Neural-network predictions for possibly hypothetical materials (not simulated directly).

PrUBBr [C2/m] / ML-DFT-r2SCAN / Debye temperature T_D 228 K
V2Rh3In [P4/mmm] / ML-DFT-r2SCAN / Debye temperature T_D 407 K
Na3Cd2Cl7 [Cmc2_1] / ML-DFT-r2SCAN / Debye temperature T_D 220 K
CsSnAsPd2 [C2/m] / ML-DFT-r2SCAN / Debye temperature T_D 163 K
Y3CaAg [Cm] / ML-DFT-r2SCAN / Debye temperature T_D 226 K
half-Heusler HoPtSb / ML-DFT-r2SCAN / Debye temperature T_D 255 K
SrO5Ga2 [Immm] / ML-DFT-r2SCAN / Debye temperature T_D 421 K
Dy5S7 [C2/m] / ML-DFT-r2SCAN / Debye temperature T_D 303 K
Ti4GeFeO2 [P-6m2] / ML-DFT-r2SCAN / Debye temperature T_D 539 K
HoCoO3 [Pnma] / ML-r2SCAN+U / Debye temperature T_D 552 K
Y3Cu2GeS6 [P-3m1] / ML-DFT-r2SCAN / Debye temperature T_D 304 K
AlInMoO6 [P42nm] / ML-r2SCAN+U / Debye temperature T_D 618 K
Zn8Fe2Cu9Rh10 [Pmm2] / ML-DFT-r2SCAN / Debye temperature T_D 360 K
Gd5H6F4 [Fm-3m] / ML-DFT-r2SCAN / Debye temperature T_D 331 K
Cu14AuGa [Amm2] / ML-DFT-r2SCAN / Debye temperature T_D 322 K
Rb4Mn3Te12Ru9 [P4/mmm] / ML-r2SCAN+rVV10 / Debye temperature T_D 202 K